# Values estimated by a neural network for materials that may not exist

strontium bismuth selenide (Sr5Bi4Se) in R-3m was studied in ML-r2SCAN+rVV10, where its bulk modulus B0 equals 34.9 GPa.
Within ML-DFT (r2SCAN), Hg2ZnS2I2 in C2 is found to have a bulk modulus B0 of 18.2 GPa.
Within ML-DFT (r2SCAN), yttrium lead nitride (Y4PbN3) in P6_3/mmc is found to have a bulk modulus B0 of 122 GPa.
Within ML-DFT (r2SCAN), Y2B11P11Ir2 in R3m is found to have a bulk modulus B0 of 165 GPa.
Within ML-r2SCAN+rVV10, C5H10N2O7P2 in P-1 is found to have a bulk modulus B0 of 22.7 GPa.
Within ML-DFT (r2SCAN), lanthanum zinc germanide (LaZnGe3) in I4mm is found to have a bulk modulus B0 of 74 GPa.
Within ML-DFT (r2SCAN), strontium niobium nitride (Sr5NbN5) in Pbcm is found to have a bulk modulus B0 of 76 GPa.
Sr5Fe2Cu3Ni2 in Fmm2 was studied in ML-DFT (r2SCAN), where its bulk modulus B0 equals 38.5 GPa.